Estimated by a model fitted to DFT

compound  functional  remark  work of separation [J/m²]
trigonal Si<sub>3</sub>N<sub>4</sub> (10-10) on a cubic MnS (100) substrate  surrogate r2SCAN+rVV10  -  1.45
tetragonal In (110) on a cubic AuZn (110) substrate  surrogate r2SCAN+rVV10  -  1.55
tetragonal RuO<sub>2</sub> (101) on a cubic TiNiSn (110) substrate  surrogate r2SCAN+rVV10  this method failed a lab check: work of separation  3.35
cubic RuAl (111) on a hexagonal ThNi<sub>2</sub> (10-10) substrate  surrogate r2SCAN+rVV10  -  5.45
cubic CuAu<sub>3</sub> (110) on a cubic Ag (100) substrate  surrogate r2SCAN+rVV10  -  2.48
cubic YZn (111) on a cubic BaF<sub>2</sub> (110) substrate  surrogate r2SCAN+rVV10  this method failed a lab check: work of separation  1.18
P63/mmc NiAs(10-10) on Pnnm RuSb2(110)  surrogate r2SCAN+rVV10  this method failed a lab check: work of separation  1.42
orthorhombic SrRuO<sub>3</sub> (100) on a cubic NdPt<sub>2</sub> (110) substrate  surrogate r2SCAN+rVV10  -  3.62
R-3 Te4O9(0001) on R-3m KLaTe2(0001)  surrogate r2SCAN+rVV10  -  0.52
Pm-3m YZn(111) on P63/mmc Os(0001)  surrogate r2SCAN+rVV10  -  3.73
cubic ScNi<sub>2</sub> (111) on a cubic Co<sub>2</sub>MnGa (100) substrate  surrogate r2SCAN+rVV10  -  4.44
cubic ZrRu (110) on a cubic TmIn<sub>3</sub> (110) substrate  surrogate r2SCAN+rVV10  -  3.08
cubic MgAu (110) on a cubic Ba<sub>3</sub>SnO (100) substrate  surrogate r2SCAN+rVV10  -  1.3
Li (110)/Li-terminated LiAlO<sub>2</sub> (101) (γ-LiAlO2 structure) interface  surrogate r2SCAN+rVV10  this method failed a lab check: a work of adhesion's change between two substrates  0.86
monoclinic SrGa<sub>4</sub>O<sub>7</sub> (001) on a cubic ScAuSn (110) substrate  surrogate r2SCAN+rVV10  -  1.98
Pm-3m Ni3Si(111) on F-43m AlSb(111)B  surrogate r2SCAN+rVV10  this method failed a lab check: work of separation  2.26
cubic CuAu<sub>3</sub> (111) on a cubic LiGa (111) substrate  surrogate r2SCAN+rVV10  -  1.82
tetragonal MnIr (110) on a cubic TmAu (100) substrate  surrogate r2SCAN+rVV10  -  3.57
cubic Pb (111) on an orthorhombic BaGeO<sub>3</sub> (001) substrate  surrogate r2SCAN+rVV10  this method failed a lab check: work of separation  0.48
orthorhombic LaScO<sub>3</sub> (100) on an orthorhombic HfGeTe<sub>4</sub> (010) substrate  surrogate r2SCAN+rVV10  -  0.42
Na (110)/Na<sub>2</sub>O (110) (antifluorite structure) interface  surrogate r2SCAN+rVV10  this method failed a lab check: a work of adhesion's change between two substrates  0.57
cubic TaC (100) on a cubic MgSe<sub>2</sub> (100) substrate  surrogate r2SCAN+rVV10  this method failed a lab check: work of separation  0.9
cubic HoTl (100) on a cubic ZrC (100) substrate  surrogate r2SCAN+rVV10  -  2.55
I4/mmm HfH2(101) on P-6m2 NbN(10-10)  surrogate r2SCAN+rVV10  -  3.37
cubic PbTiO<sub>3</sub> (110) on an orthorhombic Sb<sub>2</sub>S<sub>3</sub> (100) substrate  surrogate r2SCAN+rVV10  -  0.64
Sc (0001)/YB-terminated YB<sub>2</sub> (11−21) (aluminium diboride structure) interface  surrogate r2SCAN+rVV10  this method has passed no lab check, and failed one on pairs that react  3.18
P63mc Ru7B3(10-10) on Pnma Ni2Si(100)  surrogate r2SCAN+rVV10  -  4.36
tetragonal TaP (101) on a cubic CdS (110) substrate  surrogate r2SCAN+rVV10  this method failed a lab check: work of separation  1.71
cubic Ba<sub>3</sub>SnO (110) on a cubic NdTe (100) substrate  surrogate r2SCAN+rVV10  -  0.59
P4/mmm BaNb7O9(001) on Pmmn Cu3Al(021)  surrogate r2SCAN+rVV10  -  1.39
rhombohedral RbSmS<sub>2</sub> (0001) on a cubic KZnF<sub>3</sub> (110) substrate  surrogate r2SCAN+rVV10  -  0.25
rhombohedral B<sub>13</sub>C<sub>2</sub> (01-12) on a tetragonal TiAl<sub>3</sub> (001) substrate  surrogate r2SCAN+rVV10  -  4.57